Cr2Ir3Al9 (#63) by ML-DFT (r2SCAN) -> hyperbolic bandwidth 0.000 eV
Li16FePb7O16 (#139), at 300 K by ML-DFT (r2SCAN) -> coherences' conductivity κC as a percentage of total lattice thermal conductivity 24.5
Ba6N2Se3 (#167) by ML-r2SCAN+rVV10 -> vibrational free energy at 1000 K -492 meV atom⁻¹
NaIrIO6 (P312) by ML-DFT (r2SCAN) -> energy offset of the next same-spin conduction band 1.51 eV